Task: estimate the ML-r2SCAN+rVV10 result for ordered Mg0.5Zn0.5Se0.4S0.6 (#12).
Answer: electron effective mass 0.253 electron masses

Q: What does ML-DFT-r2SCAN give for Mg49Ge17Bi6Sb4 (110) (#216)?
A: The ionization energy is 3.88 eV.

Task: estimate the ML-DFT-r2SCAN result for Ca2NbWN5 (#36).
Answer: electron effective mass 1.37 electron masses

Q: What does an ML model of a learned potential give for glassy Te-Ge-Se (32 at.% Ge and 14 at.% Se, balance Te)?
A: The density is 5.07 g/cm³.

Task: estimate the ML-r2SCAN+rVV10 result for K2PuHfTe4 (#10).
Answer: formation energy -1.26 eV per atom

Q: What does ML-DFT-r2SCAN give for silver vanadium phosphorus oxide (Ag2VO2(PO4)) (#2) (remark: without LO-TO splitting)?
A: The highest zone-center phonon is 1101 cm⁻¹.

Task: estimate the ML-DFT-r2SCAN result for Cu4Pd2Al (#65).
Answer: formation energy -0.26 eV per atom

Q: What does ML-r2SCAN+U+rVV10 give for KAg2MnCl6 (#1)?
A: The electron effective mass is 4.0 electron masses.

Q: What does ML-r2SCAN with hybrid band edges give for amorphous Ta0.7Si0.3O2.35 on InAlAs2 (remark: a learned potential made the glass; this method failed a lab check)?
A: The electron barrier is 1.08 eV.

Task: estimate the ML-DFT-r2SCAN result for CaAg2 (11-20) (#191).
Answer: work function 3.50 eV

Q: What does ML-HSE06+SOC give for the In0.125Al0.875P–In0.3125Al0.6875As0.125P0.875 heterointerface, pseudomorphic on GaAs(001) (remark: this method failed a lab check)?
A: The hole barrier from the first layer into the second is -0.11 eV.

Task: estimate the ML-r2SCAN+rVV10 result for glassy Te-Si-Sn (26 at.% Si and 3 at.% Sn, balance Te) (remark: a learned potential made the glass).
Answer: density 4.66 g/cm³

Task: estimate the ML-r2SCAN+rVV10 result for Fr2LiLuMgPo4 (#166).
Answer: electron effective mass 0.39 electron masses

Task: estimate the ML-HSE06+SOC result for the InAs0.9375P0.0625–In0.6875Ga0.3125As0.3125P0.6875 heterointerface, pseudomorphic on GaAs(110) (remark: this method failed a lab check).
Answer: electron barrier from the first layer into the second 0.45 eV

Q: What does ML-r2SCAN+rVV10 give for amorphous In43Sn34Ge14W9 oxide (remark: a learned potential made the glass)?
A: The formation energy is -1.82 eV/atom.

Q: What does ML-DFT-r2SCAN give for Lu16Bi15IrO48 (R3)?
A: The predicted band gap is 2.11 eV.

Task: estimate the ML-DFT-r2SCAN result for V2CAs2 (0001) (#166).
Answer: work function 5.25 eV

Q: What does ML-r2SCAN+rVV10 give for FrAtSb3 (#69)?
A: The plasma frequency is 1.27 eV.

Task: estimate the ML-DFT-HSE06 result for BiSnO2F (#11).
Answer: predicted band gap 2.58 eV

Task: estimate the ML-r2SCAN+rVV10 result for Bi3Sb2As (#166) (remark: without LO-TO splitting).
Answer: highest zone-center phonon 155 cm⁻¹

Q: What does ML-DFT-r2SCAN give for Ti5Re4Al (R-3m)?
A: The plasma energy in r2SCAN is 4.05 eV.

Task: estimate the ML-DFT-r2SCAN result for a Cr/a-HfSiO4 gate stack (remark: a learned potential made the glass; this method failed a lab check).
Answer: effective work function 4.20 eV

Task: estimate the ML-r2SCAN+rVV10 with HSE06 band edges result for a rhombohedral Ti5Al2C3(0001) contact on orthorhombic FeP2(010) (remark: this method failed a lab check).
Answer: electron barrier 0.35 eV

Q: What does ML-r2SCAN+rVV10 with HSE06 band edges give for the tetragonal Bi2MgO6(100)/tetragonal Rb2HgO2(001) heterojunction?
A: The valence offset (film less substrate) is -1.17 eV.